{"compound": "tricadmium silicate", "space_group": "P42/mcm, tetragonal", "system": "(102) surface, from the bulk band edges", "method": "ML-r2SCAN+rVV10", "valence band maximum below the vacuum level [eV]": 6.17}
{"compound": "BaTiO3–LaGaO3 heterointerface grown on CaTiO3(001)", "method": "an ML model of a dielectric-dependent hybrid + SOC", "remark": "this method failed a lab check", "Ec(LaGaO3) - Ec(BaTiO3) [eV]": 2.21}
{"compound": "Ba4CuN3", "space_group": "P2/m, monoclinic", "system": "(001) surface", "method": "ML-r²SCAN", "γ_surf [J m⁻²]": 0.34}
{"compound": "Cu15Ge4", "space_group": "I-43d, cubic", "system": "(110) surface", "method": "ML-RPBE", "RPBE ΔE_ads(*H) [eV]": -0.20}
{"compound": "Ta0.72Pb0.16Ti0.12O2.2 glass", "method": "ML-r2SCAN+rVV10", "remark": "a learned potential made the glass", "ρ [g/cm^3]": 7.39}
{"compound": "Ra12FeCo7Sn3", "space_group": "P-3m1, trigonal", "method": "ML-r²SCAN", "estimated band gap [eV]": 0.00}
{"compound": "Ta3Pt/a-ZrO2 gate stack", "method": "ML-r²SCAN", "remark": "a learned potential made the glass; this method failed a lab check", "effective work function of the metal on the dielectric [eV]": 3.97}
{"compound": "CuZn(110) on SiO2(110) (rutile structure)", "method": "ML-r2SCAN+rVV10 with HSE06 band edges", "electron Schottky barrier [eV]": 3.31}
{"compound": "SiAlOxNy glass (Si:Al = 72:28, O:N = 87:13)", "method": "ML-r²SCAN", "remark": "a learned potential made the glass", "static dielectric constant ε0": 5.28}
{"compound": "HfBOxNy glass (Hf:B = 73:27, O:N = 86:14)", "method": "ML-r²SCAN", "remark": "a learned potential made the glass", "static dielectric constant ε0": 16.4}
{"compound": "a-Ta0.9Sc0.1O2.4–4H-SiC interface", "method": "ML-r2SCAN with hybrid band edges", "remark": "a learned potential made the glass; this method failed a lab check", "conduction band discontinuity (barrier for electrons) [eV]": 0.37}
{"compound": "Ti2Ta2In", "space_group": "R-3m", "method": "ML-r²SCAN", "plasma frequency [eV]": 3.00}